Learned estimates of DFT results for possibly hypothetical materials.

* Au1 Mg1 Ni4 (F-43m): ML-r2SCAN estimated energy gap 0.00 eV
* Hf4Al3Sn (Pmm2): ML-r2SCAN estimated energy gap 0.00 eV
* P2 Pd8 Sb1 (C2/m): ML-r2SCAN estimated energy gap 0.00 eV
* KUO2(BO3) (Pbcm): ML-r2SCAN estimated energy gap 2.38 eV
* Co6 Ge8 U3 Zn4 (P3m1): ML-r2SCAN estimated energy gap 0.00 eV
* O8 Sn1 V3 (Cm): ML-r2SCAN+U+rVV10 estimated energy gap 0.51 eV
* Cr7 Mg1 O12 (R3c): ML-r2SCAN+U estimated energy gap 0.22 eV
* Ag1 Au5 Sn6 (C2/m): ML-r2SCAN estimated energy gap 0.00 eV
* Nb1 O8 Ti3 (Cmc2_1): ML-r2SCAN+U estimated energy gap 0.16 eV
* Ta3F7 (Cmce): ML-r2SCAN+rVV10 estimated energy gap 1.33 eV
* Ca1 Ir3 (I4/mmm): ML-r2SCAN estimated energy gap 0.00 eV
* Au5 Ge5 S24 Te16 V20 (R3m): ML-r2SCAN estimated energy gap 0.00 eV